Surrogate-model predictions

According to surrogate HSE06, the 1NN complex of Si occupying one Al site with C at a site normally held by Al in wurtzite AlN (P63mc) has a binding energy of the complex formed via C_Al(0) + Si_Al(+1) → C_Al–Si_Al(+1) of 0.58 eV.
According to ML-estimated HSE06, a nearest-neighbor pair of Ti substituting for Hf and As at an O site in monoclinic HfO2 has a binding energy of the complex formed via As_O(+3) + Ti_Hf(0) → As_O–Ti_Hf(+3) of 1.4 eV.
According to surrogate r2SCAN, interstitial Fe atoms, q = +3 in HfZrO4 (ordered ferroelectric) has an energy barrier for diffusion (excluding formation) of 2.53 eV.
At the estimated HSE06 level, Ge on Zn's site next to Lu on Zn's site in wurtzite ZnO (P63mc) shows a binding energy for E_F pinned at mid-gap of -0.84 eV.
At the estimated HSE06 level, N replacing a Si atom beside In in place of one C atom in 4H-SiC shows a binding energy (positive if they attract) (In_C(-1) + N_Si(0) → In_C–N_Si(-1)) of 2.09 eV.
At the ML-estimated HSE06 level, the first-neighbour pair formed by the Hf_Ga substitutional defect and interstitial Ga in hexagonal GaN (remark: shallow levels aren't counted) shows a E(+4/+2) − E_VBM of 1.52 eV.
At the ML-estimated r2SCAN level, Al migration by the interstitial mechanism in GaAs (F-43m) (zinc-blende, charge -1) shows an energy barrier for diffusion (excluding formation) of 1.06 eV.
According to ML-estimated HSE06, the Ge-on-In substitution immediately neighbouring Cu occupying one In site in zinc-blende InP (F-43m) has a neutral-state association energy of 1.48 eV.
At the estimated HSE06 level, the first-neighbour pair formed by Lu on the Mo sublattice and one Al atom in place of a host Mo atom in 2H-MoS2 (remark: shallow levels aren't counted) shows a transition level for -2/-3 relative to the VBM of 0.96 eV.
At the surrogate HSE06 level, a Be_Si substitution paired with a N_i interstitial in alpha-quartz SiO2 (P3221) shows a defect-pair binding energy for Be_Si(0) + N_i(+1) → Be_Si–N_i(+1) of 3.91 eV.
At the ML-estimated HSE06 level, the nearest-neighbour pair of the Zn-on-Al substitution and substitutional Be on the Al site in theta-Al2O3 (C2/m) shows a binding energy associated with Be_Al(0) + Zn_Al(-1) → Be_Al–Zn_Al(-1) of 0.26 eV.
According to ML-HSE06, Bi on the Si site paired with a Cl interstitial in silicon has a binding energy of the complex formed via Bi_Si(0) + Cl_i(0) → Bi_Si–Cl_i(0) of 0.58 eV.
According to ML-predicted HSE06, Cu on the Hf sublattice directly beside one Si atom in place of a host Hf atom in hafnon, HfSiO4 (remark: shallow levels aren't counted) has a (+2/+1) level measured from the valence band maximum of 0.08 eV.
At the surrogate r2SCAN level, the N interstitial carrying total charge +1 in zinc-blende AlAs shows a hopping barrier for long-range diffusion of 1.61 eV.
At the ML-r2SCAN level, nickel migration by the vacancy mechanism in In2O3 (Ia-3) (bixbyite, on In's site, paired with a vacancy of In, charge -4) shows a migration barrier of 1.93 eV.
According to surrogate HSE06, the Ta_Ga-Mn_i pair in β-Ga2O3 (C2/m) has a pair binding energy at total charge +3 of -0.73 eV.